Estimates, from a fitted model

For each compound: ML-estimated enthalpy of formation [eV/atom]; ML-estimated Debye temperature [kelvin]; ML-estimated melting point [K]
Rb₅Sm₂Sb₃O₁₃ = -2.32, 313, 1647
CuH₂ = 0.13, 412, 599
AlCo₃ = -0.25, 418, 1536
Sc2(SO4)3(H2O)9 = -1.53, 366, 562
Fe₆Ag₂SO₁₂ = -1.48, 414, 1374
Ni4O3 = -1.01, 464, 1691
Na₂ZrBr₆ = -1.76, 147, 829
trigonal Al₄Ni (P3c1) = -0.32, 493, 1070
MgTl₂SnAs₄ = -0.16, 209, 855
LiNiN (F-43m) = -0.26, 442, 1224
orthorhombic Sr₄Al₆TeO₁₆ (Pcc2) = -3.18, 458, 2005
SrFe₂ = 0.17, 245, 1184
ordered K₁.₅Rb₀.₅MoO₄ = -2.22, 247, 1120
hexagonal RbEuF₄ (P6̄) = -3.80, 262, 1212
RbCaF₄ = -3.19, 274, 852
BaFe₁₀O₁₆ = -1.85, 530, 1693